cadmium mercury chloride Cd3HgCl8 (P-31m) by ML-r2SCAN+rVV10 (remark: without LO-TO splitting) -> top zone-centre optical mode 256 1/cm
erbium iron bismuth oxide ErFe4Bi3O12 (Cc) by ML-r2SCAN+U (remark: 4f levels left out) -> predicted band gap 2.5 eV
Mg6Pd2Zn (P-3m1) by ML-DFT-r2SCAN -> predicted band gap 0.0 eV
TiSe2/WS2 monolayer junction by ML-r2SCAN+rVV10 with HSE06 band edges (remark: this method failed a lab check) -> barrier height ΦBn 1.6 eV
amorphous Si60Al26W7Zr7 oxynitride with 10% N by ML-DFT-r2SCAN (remark: a learned potential made the glass) -> low-frequency dielectric constant 6.1
La5AlSi2O13 (Pm), interstitial Pt by an ML model of the study of a defect (r2SCAN+rVV10, against HSE06's band edges) (remark: further charges may be stable) -> defect formation energy E_f (EF at midgap, most favorable chemical potentials) 3.6 eV
Ag5Zn intermetallic (Cmmm) by ML-DFT-r2SCAN -> modulus of rigidity (G) 26 GPa
LiOH(001) (P4/nmm) deposited on FeS2(100) (Pa-3) by ML-r2SCAN+rVV10 (remark: this method failed a lab check) -> work of separation (WoS) 0.3 J m⁻²
RbLaCr2O8 (P-3m1) by ML-DFT-r2SCAN -> hole effective mass 5 m0
BaMg3(CO3)4 (R32), N-on-O substitution (N_O) by ML-r2SCAN with HSE06 band edges (remark: further charges may be stable) -> (0/-1) level relative to the valence band maximum 2.8 eV
CaW gate on amorphous HfSiO4 by ML-DFT-r2SCAN (remark: a learned potential made the glass; this method failed a lab check) -> effective workfunction Φ_eff 3.7 eV
Sb9PO20 (P1) by ML-r2SCAN+U (remark: without LO-TO splitting) -> top zone-centre optical mode 1023 1/cm
CaSn3 on 4H-SiC(0001) by ML-DFT-r2SCAN -> specific interface energy γi 1.4 J m⁻²
LiPd2Ca intermetallic (I4/mmm), (116) surface by ML-DFT-r2SCAN -> E_vac − EF 3.1 eV
nickel metavanadate (Pbam), Ni vacancy hopping, ion charge: 2, path: the easiest by ML-HSE06 on a learned potential's paths -> migration barrier 1.4 eV
amorphous Si65Ba35 oxynitride with 8% N by ML-DFT-r2SCAN (remark: a learned potential made the glass) -> low-frequency dielectric constant 9